Approximate values: calculated results with some random noise added.

According to approximate r2SCAN (Ansatz, on a learned potential's structure, grain ang: 15, mesh ang: 32, relaxed ang: 10), the segregation energy per defect for the (112̄2) grain boundary of Ru interstitially co-doped with C at site 1 and O at site 3 equals about -0.96 eV.
The approximate r2SCAN (Ansatz, relaxing) result for the segregation energy per defect of a Σ17(410) grain boundary in Cu with O in hole 1 is -0.9 eV.
Within approximate r2SCAN (VASP, on a learned potential's structure, mesh ang: 32), the segregation energy per defect for a Σ11(113) grain boundary in Ir with H in hole 1 and H in hole 2 and P for its tight atom comes to -0.51 eV.
The approximate LDA (VASP, on a learned potential's structure, mesh ang: 32) segregation energy per defect for the vacancy-containing Σ19(116) copper grain boundary (spacious atomic site vacant) is about 0.11 eV.
In the case of the Σ13(134) Mo grain boundary with a vacant tight Mo site, co-doped with O in interstitial position 3 and C on the open Mo site, the segregation energy per defect from approximate DFT (r2SCAN) is -1.39 eV.
The short answer is that the approximate DFT (r2SCAN) segregation energy per defect for a Σ9(221) GB in copper containing a monovacancy at the large-volume site is about -0.86 eV.
In the approximate DFT (r2SCAN) description of a Σ9(221) GB in copper containing a monovacancy at the large-volume site, the segregation energy per defect is about -1.03 eV.
Turning to Cu Σ11(113) with O_i at GB site 1, the approximate LDA (Quantum ESPRESSO, on a learned potential's structure) segregation energy per defect amounts to about -0.44 eV.
For a Σ17(530) grain boundary in Cu with S for its tight atom, the approximate r2SCAN (VASP, on a learned potential's structure, cutoff ev: 450, mesh ang: 32) segregation energy per defect is about -1.00 eV.
The segregation energy per defect that approximate DFT (r2SCAN) assigns to a Σ3 (110) twist boundary in copper with sulfur replacing the host atom at the large-volume site is about -0.41 eV.
The approximate DFT (r2SCAN) result for the segregation energy per defect of a Σ3 (111) twin boundary in rhodium with chlorine replacing one host atom at the spacious site and fluorine replacing one at the crowded site per 3 boundary unit cells is about -1.1 eV.
